Machine-learned estimates follow: all values approximate what the named method would give, and none is a calculation or measurement. Some random noise has been added.

With the estimated HSE06 hybrid DFT functional, the total neutral-cluster binding energy for the vacancy-centred N2AsV cluster in Ge works out to 5.09 eV.
Estimated binding energy (energy released on pairing) for neutral pair from neutral constituents for the Nb–W complex (NbGe–WGe) in diamond-cubic germanium (No. 227) (estimated HSE06 hybrid DFT): 1.69 eV.
Using estimated HSE06 hybrid DFT, we find that the stepwise interstitial binding energy for a complex of one vacancy and two Te on adjoining lattice sites in α-germanium with an interstitial Nb atom attached (remark: all defects neutral) is 2.1 eV.
With exchange and correlation described by estimated HSE06 hybrid DFT, the binding energy (positive if they attract) (between neutral defects) for a vacancy of Ge next to Hf on Ge's site in zinc-blende SiGe (F-43m, an ordered alloy) is about 2.8 eV.
The predicted binding energy (positive if they attract) (between neutral defects) for a nearest-neighbor Nb_i–Mn_Si pair in silicon, using estimated HSE06 hybrid DFT, is 2.67 eV.
The estimated HSE06 hybrid DFT prediction for the binding energy of the complex (isolated defects minus complex) for neutral defects of substitutional tungsten neighboring substitutional chromium in diamond-cubic Ge is 1.54 eV.
Property: interstitial trapping energy (energy before capture minus energy after, neutral charge states throughout); system: the defect in diamond-cubic Ge (Fd-3m) made by adding a single Pd interstitial to the vacancy-dopant cluster Sb3V; estimated HSE06 hybrid DFT value: about 2.1 eV.
